Provenance: each value below was estimated by a machine-learned model emulating the named method, and none was calculated or measured. Some random noise has been added.

Note that the ML-estimated r2SCAN relaxed work of separation (impurity left on the energetically preferred surface) for Ce(111) on delafossite-type PtCoO2(11-20) with 6.9 atoms/nm² of Ti trapped beneath the film (remark: not checked against measurements) is about 3.0 J/m².
Evaluating the segregation energy (best interface site versus semiconductor bulk, negative values favour pile-up) for the Zr5Ge3/Ge(110) interface with Zn occupying one Ge site (remark: an idealized interface) with ML-estimated r2SCAN gives about -0.9 eV.
For the impurity-modified work of separation of Sn(100)/δ-MoN-type MoN(0001) with 9.7 atoms/nm² of Ti between film and substrate (remark: not checked against measurements), ML-estimated r2SCAN yields about 2.6 J/m².
Entry for a complex of one As atom in place of a host O atom and Ge at a site normally held by Hf at nearest-neighbour separation in HfSiO4: ML-estimated HSE06 association energy (energy released on pairing, with all species neutral) = about 2.4 eV.
Based on ML-estimated HSE06, the binding energy (cost of moving the two defects far apart, all species neutral) for bulk 2H-WS2 containing the Fe interstitial and Al substituting for W as nearest neighbours is estimated at about 1.2 eV.
For the relaxed separation work (lower of the values for leaving the impurity on the film or on the substrate) of Si-ended La2SiO5(010) (X1 oxyorthosilicate structure) covered first with 10.5 atoms of F per square nanometre and then with Nb(110) (remark: this method failed a lab check: a work of adhesion's change between two substrates), ML-estimated r2SCAN+rVV10 yields 1.07 J/m2.
ML-estimated HSE06 pair binding energy for the first-neighbour pair formed by Sn on the Hf sublattice and one Ba atom in place of a host Hf atom in HfSiO4 (I41/amd) (remark: all defects neutral): 0.67 eV.
In ML-estimated r2SCAN, the dopant segregation energy (best interface site relative to the semiconductor interior, negative if the interface is preferred) associated with interstitial Pt placed at the ZrSi (FeB type)-on-Si(110) interface (remark: an idealized interface) is -2.4 eV.
